PbF2(111) with a Cu(111) overlayer by ML-r2SCAN+rVV10 with HSE06 band edges -> Ec − EF at the interface 2.34 eV